{"formula": "amorphous Ge–Te–S (8 at.% Ge, 31 at.% Te and 61 at.% S)", "xc": "ML-r2SCAN with HSE06's shift", "remark": "a learned potential made the glass; this method failed a lab check", "predicted Tauc gap [eV]": 1.06}
{"formula": "amorphous AlGeZrOx (Al:Ge:Zr = 65:19:16)", "xc": "ML-r2SCAN with HSE06's shift", "remark": "a learned potential made the glass; this method failed a lab check", "predicted Tauc gap [eV]": 5.32}
{"formula": "amorphous Si-Ca-B-O-N (cation ratio Si:Ca:B = 59:26:15, N/(N+O) = 0.09)", "xc": "ML-r2SCAN with HSE06's shift", "remark": "a learned potential made the glass; this method failed a lab check", "predicted Tauc gap [eV]": 6.16}
{"formula": "amorphous BAlZrOx (B:Al:Zr = 70:23:7)", "xc": "ML-r2SCAN with HSE06's shift", "remark": "a learned potential made the glass; this method failed a lab check", "predicted Tauc gap [eV]": 6.14}
{"formula": "amorphous BSiYSrOx (B:Si:Y:Sr = 31:29:25:15)", "xc": "ML-r2SCAN with HSE06's shift", "remark": "a learned potential made the glass; this method failed a lab check", "predicted Tauc gap [eV]": 6.45}
{"formula": "amorphous P–Se–S (36 at.% P, 39 at.% Se and 25 at.% S)", "xc": "ML-r2SCAN with HSE06's shift", "remark": "a learned potential made the glass; this method failed a lab check", "predicted Tauc gap [eV]": 1.98}
{"formula": "amorphous BSiOx (B:Si = 73:27)", "xc": "ML-r2SCAN with HSE06's shift", "remark": "a learned potential made the glass; this method failed a lab check", "predicted Tauc gap [eV]": 8.08}
{"formula": "amorphous Sb–Se (62 at.% Sb and 38 at.% Se)", "xc": "ML-r2SCAN with HSE06's shift", "remark": "a learned potential made the glass; this method failed a lab check", "predicted Tauc gap [eV]": 0.48}
{"formula": "amorphous Sc45In12Te21Se22", "xc": "ML-r2SCAN with HSE06's shift", "remark": "a learned potential made the glass; this method failed a lab check", "predicted Tauc gap [eV]": 1.88}
{"formula": "amorphous Hf40Ta40Nb20 oxide", "xc": "ML-r2SCAN with HSE06's shift", "remark": "a learned potential made the glass; this method failed a lab check", "predicted Tauc gap [eV]": 4.47}
{"formula": "amorphous Ag31Zr10Se33Te26", "xc": "ML-r2SCAN with HSE06's shift", "remark": "a learned potential made the glass; this method failed a lab check", "predicted Tauc gap [eV]": 0.93}
{"formula": "amorphous Ge51Se28Si21", "xc": "ML-r2SCAN with HSE06's shift", "remark": "a learned potential made the glass; this method failed a lab check", "predicted Tauc gap [eV]": 0.81}
{"formula": "amorphous Sn–As–Sb–Te (8 at.% Sn, 55 at.% As, 13 at.% Sb and 24 at.% Te)", "xc": "ML-r2SCAN with HSE06's shift", "remark": "a learned potential made the glass; this method failed a lab check", "predicted Tauc gap [eV]": 0.37}
{"formula": "amorphous SiBBaYOx (Si:B:Ba:Y = 59:17:13:11)", "xc": "ML-r2SCAN with HSE06's shift", "remark": "a learned potential made the glass; this method failed a lab check", "predicted Tauc gap [eV]": 6.63}
{"formula": "amorphous ZrInGaOx (Zr:In:Ga = 80:12:8)", "xc": "ML-r2SCAN with HSE06's shift", "remark": "a learned potential made the glass; this method failed a lab check", "predicted Tauc gap [eV]": 4.88}
{"formula": "amorphous Si-Y-Ge-Ca-O-N (cation ratio Si:Y:Ge:Ca = 53:31:10:6, N/(N+O) = 0.48)", "xc": "ML-r2SCAN with HSE06's shift", "remark": "a learned potential made the glass; this method failed a lab check", "predicted Tauc gap [eV]": 4.37}
{"formula": "amorphous In41Sn29Ge23W7 oxide", "xc": "ML-r2SCAN with HSE06's shift", "remark": "a learned potential made the glass; this method failed a lab check", "predicted Tauc gap [eV]": 2.93}
{"formula": "amorphous SiAlYOx (Si:Al:Y = 67:24:9)", "xc": "ML-r2SCAN with HSE06's shift", "remark": "a learned potential made the glass; this method failed a lab check", "predicted Tauc gap [eV]": 6.65}
{"formula": "amorphous Hf85Zr9Sb6 oxynitride with 21% N", "xc": "ML-r2SCAN with HSE06's shift", "remark": "a learned potential made the glass; this method failed a lab check", "predicted Tauc gap [eV]": 3.72}
{"formula": "amorphous Al-Hf-Zr-O-N (cation ratio Al:Hf:Zr = 65:28:7, N/(N+O) = 0.07)", "xc": "ML-r2SCAN with HSE06's shift", "remark": "a learned potential made the glass; this method failed a lab check", "predicted Tauc gap [eV]": 4.94}
{"formula": "amorphous LaZrHfOx (La:Zr:Hf = 51:26:23)", "xc": "ML-r2SCAN with HSE06's shift", "remark": "a learned potential made the glass; this method failed a lab check", "predicted Tauc gap [eV]": 5.27}
{"formula": "amorphous P–Se–S (34 at.% P, 53 at.% Se and 13 at.% S)", "xc": "ML-r2SCAN with HSE06's shift", "remark": "a learned potential made the glass; this method failed a lab check", "predicted Tauc gap [eV]": 1.84}
{"formula": "amorphous Ta–Te–Se (53 at.% Ta, 9 at.% Te and 38 at.% Se)", "xc": "ML-r2SCAN with HSE06's shift", "remark": "a learned potential made the glass; this method failed a lab check", "predicted Tauc gap [eV]": 2.20}
{"formula": "amorphous La38Te62", "xc": "ML-r2SCAN with HSE06's shift", "remark": "a learned potential made the glass; this method failed a lab check", "predicted Tauc gap [eV]": 1.83}